| Crystal | Symmetry | Method | Mean lattice thermal conductivity with one isotope of each element at 300 K by the Boltzmann equation in r2SCAN [W/(m K)] |
|---|---|---|---|
| CdZnTeS | R3m | ML-r2SCAN meta-GGA | 8.0 |